Estimated by a model fitted to DFT

zinc-blende GaAs [F-43m], In_Ga-Na_i complex by ML-HSE06 → energy released by the reaction In_Ga(0) + Na_i(+1) → In_Ga–Na_i(+1) 0.04 eV
monoclinic HfO2 [P21/c], P atom occupying a Hf site next to a Na_i interstitial by ML-estimated HSE06 → binding energy (positive if they attract) (between neutral defects) 2.58 eV
h-BN [P63/mmc], complex of an interstitial Mn atom and the F interstitial at nearest-neighbour separation by ML-HSE06 → pair binding energy for a Fermi level at the conduction band's bottom 0.54 eV
corundum (Al2O3), Mo_Al-Ti_Al complex by ML-predicted HSE06 → fixed-charge binding energy (q = +4) -1.29 eV
α-quartz SiO2, nearest-neighbor pair of O replacing a Si atom and Na substituting for Si by ML-predicted HSE06 → binding energy for Na_Si(-1) + O_Si(+1) → Na_Si–O_Si(0) 3.35 eV
wurtzite AlN, C_N substitution next to a Zn_Al substitution by estimated HSE06 → complex binding energy for total charge -1 0.51 eV
4H-SiC, substitutional B on the C sublattice paired with interstitial F by estimated HSE06 → pair binding energy (B_C(-1) + F_i(-1) → B_C–F_i(-2)) -0.35 eV
monoclinic ZrO2, Nb substituting for Zr beside Nb on the Zr site by ML-estimated HSE06 → pair binding energy for a Fermi level at the host's own trapped hole's level -0.08 eV
wurtzite ZnO, Ag_Zn-Co_i pair by ML-HSE06 → binding energy for E_F pinned at the conduction band's bottom 0.91 eV
rock-salt MgO, indium replacing a magnesium atom paired with a sodium atom at an interstitial site by ML-HSE06 → binding energy of the complex formed via In_Mg(0) + Na_i(+1) → In_Mg–Na_i(+1) 0.07 eV
2H-MoS2 [P63/mmc], magnesium substituting for molybdenum beside a chlorine atom occupying a sulfur site by ML-HSE06 → binding energy (positive if they attract) (Fermi level at mid-gap) 1.69 eV
wurtzite GaN, complex of substitutional Sr on the Ga sublattice and an extra, interstitial F atom by estimated HSE06 → binding energy (positive if they attract) (Sr_Ga(-1) + F_i(+1) → Sr_Ga–F_i(0)) 1.26 eV
bixbyite In2O3, I on the O site next to S replacing an O atom by ML-HSE06 → complex binding energy with E_F at the conduction band's bottom 0.28 eV
diamond, nearest-neighbour pair of an interstitial N atom and Al on the C sublattice by estimated HSE06 → binding energy (positive if they attract) (Al_C(+1) + N_i(+1) → Al_C–N_i(+2)) 2.41 eV
β-Ga2O3, nearest-neighbor pair of a gallium interstitial and a titanium atom occupying a gallium site by ML-predicted HSE06 → binding energy at E_F = the host's own trapped hole's level -0.92 eV
hexagonal La2O3, Se on O's site next to interstitial Fe by ML-estimated HSE06 → binding energy (positive if they attract) (Se_O(0) + Fe_i(+2) → Se_O–Fe_i(+2)) 0.55 eV
bixbyite Sc2O3, interstitial Cl atom and S occupying one O site side by side by surrogate HSE06 → defect-pair binding energy for S_O(0) + Cl_i(0) → S_O–Cl_i(0) 0.45 eV
diamond cubic Si, single Ag atom replacing Si adjacent to a single Ag atom replacing Si by surrogate HSE06 → energy lowering upon pairing, Ag_Si(-1) + Ag_Si(-1) → Ag_Si–Ag_Si(-2) 1.55 eV
zinc-blende SiGe, vacancy left by a missing Si atom next to a single O atom replacing Si, an ordered alloy by estimated HSE06 → pair binding energy at total charge +1 1.33 eV
germanium, Si_Ge substitution paired with a Ni atom at an interstitial site by ML-predicted HSE06 → binding energy (positive if they attract) (Si_Ge(0) + Ni_i(0) → Si_Ge–Ni_i(0)) 0.1 eV